Estimated by a model fitted to DFT

Q: What does surrogate r2SCAN+rVV10 give for YSi2(10-11) (P6/mmm) on a TiB2(0001) (P6/mmm) substrate?
A: The interfacial work of separation is 3.96 J m⁻².

Q: What does surrogate r2SCAN+rVV10 give for Pnma CoB(110) on Immm LiC(101) (remark: this method failed a lab check: work of separation)?
A: The interfacial work of separation is 1.73 J m⁻².

Q: What does surrogate r2SCAN+rVV10 give for NaYS2(10-11) (R-3m) on a Th3N4(0001) (R-3m) substrate?
A: The interfacial work of separation is 0.84 J m⁻².

Q: What does surrogate r2SCAN+rVV10 give for TaNi2(110) (I4/mmm) on an YCu5(10-10) (P6/mmm) substrate?
A: The interfacial work of separation is 3.42 J m⁻².

Q: What does surrogate r2SCAN+rVV10 give for Yb(100) (Fm-3m) on a Ba2HfS4(001) (I4/mmm) substrate (remark: this method failed a lab check: work of separation)?
A: The interfacial work of separation is 0.79 J m⁻².

Task: estimate the surrogate r2SCAN+rVV10 result for BaNb4O6(001) (P4/mmm) on a BN(0001) (P63/mmc) substrate (remark: this method failed a lab check: work of separation).
Answer: interfacial work of separation 0.57 J m⁻²

Task: estimate the surrogate r2SCAN+rVV10 result for YP(100) (Fm-3m) on a Ta(111) (Im-3m) substrate.
Answer: interfacial work of separation 2.55 J m⁻²

Task: estimate the surrogate r2SCAN+rVV10 result for Fm-3m Rb2TeCl6(100) on Fm-3m PrN(100).
Answer: interfacial work of separation 0.29 J m⁻²

Q: What does surrogate r2SCAN+rVV10 give for NdPt2(110) (Fd-3m) on a Co2FeSi(110) (Fm-3m) substrate?
A: The interfacial work of separation is 3.3 J m⁻².

Task: estimate the surrogate r2SCAN+rVV10 result for ZrTe5(010) (Cmcm) on a Hf2Si(101) (I4/mcm) substrate.
Answer: interfacial work of separation 1.38 J m⁻²

Q: What does surrogate r2SCAN+rVV10 give for P63mc InN(11-20) on Fm-3m CaSe(100)?
A: The interfacial work of separation is 1.78 J m⁻².

Q: What does surrogate r2SCAN+rVV10 give for Ni2Si(101) (Pnma) on a Li3P(10-10) (P63/mmc) substrate (remark: this method failed a lab check: work of separation)?
A: The interfacial work of separation is 1.6 J m⁻².

Task: estimate the surrogate r2SCAN+rVV10 result for Cd(0001) on a Co-terminated CoSi(111) substrate (remark: this method has passed no lab check, and failed one on pairs that react).
Answer: interfacial work of separation 1.66 J m⁻²

Q: What does surrogate r2SCAN+rVV10 give for Ca(001) on a RuSi(110) substrate (remark: this method has passed no lab check, and failed one on pairs that react)?
A: The interfacial work of separation is 2.07 J m⁻².

Q: What does surrogate r2SCAN+rVV10 give for TaIr3(100) (Pm-3m) on a NiSi2(111) (Fm-3m) substrate?
A: The interfacial work of separation is 4.56 J m⁻².

Task: estimate the surrogate r2SCAN+rVV10 result for ThRh3(111) (Pm-3m) on a Xe(111) (Fm-3m) substrate (remark: this method failed a lab check: work of separation).
Answer: interfacial work of separation 0.3 J m⁻²